Properties predicted by machine learning for materials that may not exist (not first-principles results):

We ran ML-DFT (r2SCAN) on cubic Ni<sub>2</sub>MnTa in Fm-3m and found that its heat of formation is -0.18 eV per atom.